Approximate values from a learned model for materials that may not exist (not calculations)

Au2Pd2Co in I4/mmm, (411) slab | ML-r2SCAN | work function: 4.98 eV
Ga6Er in P4/nbm, (101) slab | ML-r2SCAN | work function: 4.09 eV
Ti2ScC2 in C2/m, (201) slab | ML-r2SCAN | work function: 3.29 eV
CrTa5 in C2/m, (201) slab | ML-r2SCAN | work function: 4.34 eV
Si2NiSr3 in P1, (01-1) slab | ML-r2SCAN | work function: 2.45 eV
Co3Y5 in I4/mcm, (101) slab | ML-r2SCAN | work function: 3.03 eV
TiP in F-43m, (110) slab | ML-r2SCAN | work function: 4.35 eV
SnVTiC in P-3m1, (01-11) slab | ML-r2SCAN | work function: 4.01 eV